Estimates for ideal, clean interfaces

- Pnma MoGe2(100) on P-3m1 Co2AlSi2(0001): ML-estimated r²SCAN+rVV10 ideal work of separation 2.8 J m⁻²
- P4/mmm NbRu(111) on I4/mmm Tb2O2Te(101): ML-estimated r²SCAN+rVV10 (remark: this method failed a lab check: work of separation) ideal work of separation 2.12 J m⁻²
- CoGe2(110)/InAs(110) stack: ML-estimated r²SCAN+rVV10 (remark: this method failed a lab check: work of separation) ideal work of separation 1.48 J m⁻²
- Sr(001) on PtSi(210) (MnP structure): ML-estimated r²SCAN+rVV10 (remark: this method has passed no lab check, and failed one on pairs that react) ideal work of separation 2.18 J m⁻²
- c-BN(111)B/InF3(0001) stack: ML-estimated r²SCAN+rVV10 ideal work of separation 2.36 J m⁻²
- V3Ge(111)/hexagonal BN(0001) stack: ML-estimated r²SCAN+rVV10 (remark: this method failed a lab check: work of separation) ideal work of separation 0.99 J m⁻²
- HfRu(110)/Mo2C(010) stack: ML-estimated r²SCAN+rVV10 ideal work of separation 4.45 J m⁻²
- Hf3Al3C5(0001)/ZnSe(100) stack: ML-estimated r²SCAN+rVV10 (remark: this method failed a lab check: work of separation) ideal work of separation 1.64 J m⁻²
- Cmcm Ca3VN3(010) on P-3m1 ZrSe2(0001): ML-estimated r²SCAN+rVV10 ideal work of separation 0.89 J m⁻²
- LaCuOSe(102)/Sr3Sn2O7(100) stack: ML-estimated r²SCAN+rVV10 ideal work of separation 1.07 J m⁻²
- Nb(100)/NbTe4(100) stack: ML-estimated r²SCAN+rVV10 ideal work of separation 2.77 J m⁻²
- Pd(001)/ZrC(110) (rock salt type): ML-estimated r²SCAN+rVV10 (remark: this method has passed no lab check, and failed one on pairs that react) ideal work of separation 4.26 J m⁻²